Estimates for ideal, clean interfaces

surrogate r2SCAN+rVV10 predicts that a film of Ta(110) [Im3̄m] on SnS₂(0001) [P3̄m1] (remark: this method failed a lab check: work of separation) has an ideal work of separation (W_sep) of 3.69 J/m2.
surrogate r2SCAN+rVV10 gives P63/mmc Ru(10-10) on P63/mmc ZrNi3(10-10) an ideal work of separation (W_sep) of 5.88 J/m2.
surrogate r2SCAN+rVV10 gives the BaF₂(110)–Au(001) interface (remark: this method failed a lab check: a work of adhesion's change between two substrates) a separation work of 0.41 J/m2.
surrogate r2SCAN+rVV10 predicts that the Al₂SiO₅(001)–Sn(100) interface (remark: this method failed a lab check: a work of adhesion's change between two substrates) has a separation work of 0.55 J/m2.
surrogate r2SCAN+rVV10 predicts that Pm-3m YAg(111) on P63/mcm Sc5Si3(0001) has an ideal work of separation (W_sep) of 2.17 J/m2.
surrogate r2SCAN+rVV10 gives a film of SrBi₂Ta₂O₉(110) [Cmc2₁] on RbAu(110) [Pm3̄m] an ideal work of separation (W_sep) of 0.93 J/m2.
surrogate r2SCAN+rVV10 predicts that a film of SrCu₂O₂(100) [I4₁/amd] on MoS₂(0001) [R3m] has an ideal work of separation (W_sep) of 0.72 J/m2.
surrogate r2SCAN+rVV10 predicts that a film of BaSiO₃(001) [P2₁2₁2₁] on La₄Ti₃O₁₂(011̄2) [R3̄] has an ideal work of separation (W_sep) of 1.17 J/m2.
surrogate r2SCAN+rVV10 gives a film of TiGa₃(001) [I4/mmm] on YGe(001) [Cmcm] an ideal work of separation (W_sep) of 2.07 J/m2.
surrogate r2SCAN+rVV10 predicts that P213 CoSi(110) on Fm-3m YH2(110) has an ideal work of separation (W_sep) of 1.93 J/m2.
surrogate r2SCAN+rVV10 gives a film of TiSi₂(111) [Fddd] on Sr₂Nb₂O₇(010) [Cmc2₁] (remark: this method failed a lab check: work of separation) an ideal work of separation (W_sep) of 0.84 J/m2.
surrogate r2SCAN+rVV10 gives a film of SrTl(110) [Pm3̄m] on CoGa(110) [Pm3̄m] an ideal work of separation (W_sep) of 2 J/m2.